Estimated by a model fitted to DFT

Compound & Functional & Remark & Work of separation [J/m2] \\
\hline
film of cubic SrTl(110) on tetragonal BaNb$_4$O$_6$(001) & estimated r2SCAN+rVV10 & - & 1.2 \\
film of hexagonal Tb(0001) on cubic TiC(100) & estimated r2SCAN+rVV10 & - & 2.8 \\
film of cubic MgPd(100) on cubic CoSi(111) & estimated r2SCAN+rVV10 & - & 3.4 \\
Pm-3m ScAl3(100) on Pnma SrSnO3(010) & estimated r2SCAN+rVV10 & this method failed a lab check: work of separation & 2.8 \\
P-6m2 WC(10-10) on P42/n Nb3Si(100) & estimated r2SCAN+rVV10 & - & 4.3 \\
film of orthorhombic Nb$_2$C(100) on hexagonal Ti(10$\bar{1}$1) & estimated r2SCAN+rVV10 & - & 4.4 \\
film of orthorhombic Cu$_2$SnTe$_3$(010) on orthorhombic LaYO$_3$(100) & estimated r2SCAN+rVV10 & this method failed a lab check: work of separation & 0.9 \\
film of tetragonal W$_5$Si$_3$(100) on hexagonal Zr(10$\bar{1}$0) & estimated r2SCAN+rVV10 & - & 4.2 \\
film of orthorhombic PbZrO$_3$(001) on cubic TlBr(110) & estimated r2SCAN+rVV10 & - & 0.6 \\
Pnma SrCaSi(100) on I41/amd GdVO4(110) & estimated r2SCAN+rVV10 & - & 1.1 \\
film of cubic TmMg(110) on cubic TaC(100) & estimated r2SCAN+rVV10 & - & 2.7 \\
film of cubic LuRh$_2$(111) on TiSi$_2$(010) [Cmcm] & estimated r2SCAN+rVV10 & - & 4.6 \\
film of cubic TiN(100) on bcc Na(100) & estimated r2SCAN+rVV10 & - & 0.6 \\
film of TiSi$_2$(001) [Fddd] on tetragonal MoO$_2$(100) & estimated r2SCAN+rVV10 & - & 2.5 \\
film of cubic YP(100) on hexagonal NiAs(10$\bar{1}$1) & estimated r2SCAN+rVV10 & - & 1.6 \\
Fm-3m VN(100) on P63/mmc RhTe(10-10) & estimated r2SCAN+rVV10 & - & 0.8 \\
film of C15 MgCu$_2$(100) on rhombohedral Ge$_4$As$_2$Te$_7$(0001) & estimated r2SCAN+rVV10 & this method failed a lab check: work of separation & 1.2 \\
film of tetragonal MoO$_2$(100) on tetragonal CuGaSe$_2$(103) & estimated r2SCAN+rVV10 & this method failed a lab check: work of separation & 0.9 \\
film of α-Ga(100) on trigonal HfSe$_2$(0001) & estimated r2SCAN+rVV10 & this method failed a lab check: work of separation & 0.4 \\
film of hexagonal WC(11$\bar{2}$0) on tetragonal CuGaS$_2$(103) & estimated r2SCAN+rVV10 & this method failed a lab check: work of separation & 2.7 \\
film of hexagonal Co(0001) on cubic C(110) & estimated r2SCAN+rVV10 & this method failed a lab check: work of separation & 4.4 \\
film of hexagonal WC(10$\bar{1}$0) on tetragonal Nb$_5$Se$_4$(100) & estimated r2SCAN+rVV10 & - & 1.3 \\
film of tetragonal CuMnAs(001) on fcc Pt(111) & estimated r2SCAN+rVV10 & - & 4.3 \\
film of tetragonal Mo$_3$B$_2$(201) on cubic SrZrO$_3$(100) & estimated r2SCAN+rVV10 & this method failed a lab check: work of separation & 1.6 \\
film of rhombohedral Y$_2$C(0001) on hexagonal perovskite Ba$_5$Nb$_4$O$_{15}$(0001) & estimated r2SCAN+rVV10 & this method failed a lab check: work of separation & 1.7 \\
film of orthorhombic Fe$_3$Al$_2$Si$_4$(001) on tetragonal TiAl(001) & estimated r2SCAN+rVV10 & - & 4.4 \\
P21/m Ir4Si5(001) on I-42d CdGeAs2(100) & estimated r2SCAN+rVV10 & this method failed a lab check: work of separation & 2 \\
film of L12 NbIr$_3$(100) on 1:2 ordered perovskite Ba$_3$MgNb$_2$O$_9$(01$\bar{1}$1) & estimated r2SCAN+rVV10 & this method failed a lab check: work of separation & 3.3 \\
I4/mmm ZrAl3(001) on Cmcm Sr3Sn2O7(100) & estimated r2SCAN+rVV10 & this method failed a lab check: work of separation & 1.6 \\
Pm-3m NdCd(110) on Ama2 Sr2SnS4(100) & estimated r2SCAN+rVV10 & this method failed a lab check: work of separation & 1.4 \\
film of trigonal TiTe$_2$(0001) on cubic Rb$_2$Se(111) & estimated r2SCAN+rVV10 & this method failed a lab check: work of separation & 0.2 \\
P63/mmc Mg(0001) on Cmcm LaRh(001) & estimated r2SCAN+rVV10 & - & 1.6 \\